Y₆SiGe₂Pd₆Pt₁₂ in I4/mmm, no. 139 was studied in ML-r2SCAN, from the Fermi surface, where its mean plasma frequency equals 2.92 eV. Within ML-r2SCAN, PtNi₅Mn₂ in Pbam, no. 55 is found to have a plasma frequency of 5.26 eV. Sr3GdCo6Si10 in Pm was studied in ML-r2SCAN, where its plasma frequency equals 2.68 eV. Al₂ScGe in P4/mmm, no. 123 was studied in ML-r2SCAN, where its plasma frequency equals 6.84 eV. Mg3TiNi4 in P4/mmm was studied in ML-r2SCAN, where its plasma frequency equals 4.26 eV. Within ML-r2SCAN, Al₄InAg₃Sr₂ in P4̄m2, no. 115 is found to have a plasma frequency of 5.29 eV. Within ML-r2SCAN, GaZn₄Ru₅ in P4/mmm, no. 123 is found to have a plasma frequency of 6.10 eV. Within ML-r2SCAN, GaCaGe in C2/m, no. 12 is found to have a plasma frequency of 2.96 eV.